These calculated values have been blurred a little, so none is exact

crystal & space group & case & method & remark & result \\
\hline
m-HfO2 & - & Al substituting for Hf paired with substitutional Ba on the Hf sublattice & approximate HSE06 & the host may rearrange around Al_Hf–Ba_Hf(0); the host may rearrange around Ba_Hf(0) & neutral-state association energy 1.98 eV \\
wurtzite AlN & P63mc & O_N-O_N complex & approximate HSE06 & - & binding energy of the neutral pair 1.09 eV \\
zinc-blende GaP & F-43m & one Si atom in place of a host Ga atom immediately neighbouring the N-on-P substitution & approximate HSE06 & - & defect-pair binding energy for N_P(0) + Si_Ga(+1) → N_P–Si_Ga(+1) 0.17 eV \\
rock-salt TiC & - & Ru_Ti–V_Ti complex & approximate r2SCAN & The search reached its limit of time before it had tried every likely hop, so a lower path is likelier than usual; The C atoms round a vacancy of Ti can bond to each other in many ways, of which a search meets only some & migration barrier (in all three dimensions) 5.18 eV \\
α-Al2O3 & - & La_Al-Mg_Al pair & approximate HSE06 & - & energy gain upon La_Al(0) + Mg_Al(-1) → La_Al–Mg_Al(-1) -0.26 eV \\
wurtzite GaN & P63mc & complex of carbon on the gallium site and substitutional carbon on the nitrogen sublattice & approximate HSE06 & the host may rearrange around C_Ga–C_N(+3) & ε(+3/+1) − E_V 0.78 eV \\
Y3Al5O12 & - & interstitial La atom with charge +3, garnet & approximate r2SCAN & r2SCAN's barrier changed by -0.34 eV from the smaller supercell to the larger, so it may not be converged in the cell's size; In r2SCAN a form with the displaced host atom further from the guest, or the host further rearranged, lies up to 0.4 eV below the lowest compact form & hopping barrier for long-range diffusion (in all three dimensions) 2.1 eV \\
cubic InP & F-43m & Be on the In sublattice in the first coordination shell of one Mg atom in place of a host In atom & approximate HSE06 & - & binding energy (positive if they attract) (between neutral defects) 0.98 eV \\
zinc-blende GaAs & F-43m & In on the Ga site paired with Se substituting for As & approximate HSE06 & - & pair binding energy (In_Ga(0) + Se_As(+1) → In_Ga–Se_As(+1)) 0.29 eV \\
litharge-type SnO & - & N on O's site next to a vacancy of O & approximate HSE06 & - & equilibrium binding energy at mid-gap 0.6 eV \\
β-Ga2O3 & - & nearest-neighbour configuration of an extra O atom between lattice sites and Hf substituting for Ga & approximate HSE06 & - & E(+2/+1) − E_VBM 0.7 eV \\
β-Si3N4 & P63/m & C substituting for Si next to a vacancy left by a missing N atom & approximate HSE06 & C_Si–v_N can rearrange into a lower defect & binding energy (positive if they attract) (C_Si(0) + v_N(0) → C_Si–v_N(0)) 2.75 eV \\
rhombohedral LaAlO3 & - & Sr_La-V_Al complex & approximate HSE06 & - & pair binding energy for a Fermi level at mid-gap -0.64 eV \\
cubic BAs & F-43m & empty As lattice site as a nearest neighbour of the Be_B substitutional defect & approximate HSE06 & Be_B–v_As can rearrange into a lower defect; v_As(+1) can rearrange into a lower defect & binding energy (positive if they attract) (Be_B(-1) + v_As(+1) → Be_B–v_As(0)) 1.57 eV \\
bixbyite In2O3 & - & complex of gallium substituting for indium and hafnium at an indium site & approximate HSE06 & - & binding energy (positive if they attract) (between neutral defects) -0.02 eV \\
α-quartz SiO2 & - & single C atom replacing O in the first coordination shell of substitutional Ge on the Si site & approximate HSE06 & C_O–Ge_Si(+2) has rearranged away from the named sites; C_O–Ge_Si can rearrange into a lower defect & transition level above valence band (+2/0) 2.24 eV \\
MoS2 & - & H atom at an interstitial site carrying total charge +1, bulk 2H & approximate HSE06 & - & migration barrier (within the (0 0 1) plane) 0.54 eV \\
zinc-blende SiGe & - & P_Ge-O_i pair, an ordered alloy & approximate HSE06 & - & depth of the +1/-1 level below the CBM 0.6 eV \\
HfZrO4 & Pc & C_O substitution paired with Sr on the Hf site, an ordered alloy & approximate HSE06 & - & thermodynamic 0/-1 level above the valence band 3.83 eV \\
B4 ZnO & - & 1NN complex of Sn occupying one Zn site with an empty Zn lattice site & approximate HSE06 & - & (+1/0) level measured from the valence band maximum 0.34 eV \\
GeO2 & P3121 & interstitial Be atoms carrying total charge +2, α-quartz & approximate r2SCAN & - & migration enthalpy (along [0 0 1]) 0.59 eV \\
SiC & P63mc & Zn atom at an interstitial site [0], 4H & approximate HSE06 & - & kinetic barrier to long-range diffusion (within the (0 0 1) plane) 1.18 eV \\
hafnon, HfSiO4 & - & B on the Si sublattice in the first coordination shell of B occupying one Si site & approximate HSE06 & the host may rearrange around B_Si–B_Si(+1); a lower state of B_Si–B_Si(+1) may be missing & +1/-2 level, VBM-referenced 1.65 eV \\
cubic Sc2O3 & - & vacancy on the O sublattice adjacent to Zr on the Sc sublattice & approximate HSE06 & - & binding energy associated with Zr_Sc(+1) + v_O(+2) → Zr_Sc–v_O(+3) -1.26 eV \\
hexagonal La2O3 & P-3m1 & V_O-V_O pair & approximate HSE06 & - & depth of the +1/0 level below the CBM 1.47 eV \\
orthorhombic Si2N2O & - & B_Si-V_O complex & approximate HSE06 & - & binding energy (positive if they attract) (B_Si(-1) + v_O(0) → B_Si–v_O(-1)) -0.06 eV \\
anatase TiO2 & - & Zr substituting Ti and migrating via a Ti vacancy, q = -4 & approximate r2SCAN & The r2SCAN search in 96 sites also met a path whose top is at only about 2.0 eV & rate-limiting migration barrier (in all three dimensions) 2.37 eV \\
zircon, ZrSiO4 & - & substitutional aluminum on the silicon sublattice paired with yttrium substituting for zirconium & approximate HSE06 & - & charge-conserving binding energy for Al_Si(0) + Y_Zr(0) → Al_Si–Y_Zr(0) 0.21 eV \\
bromellite (BeO) & - & Li substituting for Be adjacent to a single Li atom replacing Be & approximate HSE06 & - & binding energy (positive if they attract) (between neutral defects) 0.2 eV \\
monoclinic ZrO2 & P21/c & Ca occupying one Zr site and an extra F atom between lattice sites on neighbouring sites & approximate HSE06 & Ca_Zr–F_i can rearrange into a lower defect; F_i can rearrange into a lower defect & binding energy of the pair in charge state -3 -0.05 eV \\
crystalline InGaZnO4, with Ga and Zn ordered in rows & - & V_In vacancy & approximate HSE06 & - & transition level above valence band (-2/-3) 1.82 eV \\
diamond cubic Si & Fd-3m & Ag occupying one Si site paired with H at an interstitial site at nearest-neighbour distance & approximate HSE06 & at or just beyond a band edge in HSE06 & position of the -1/-2 level above the VBM 1.03 eV \\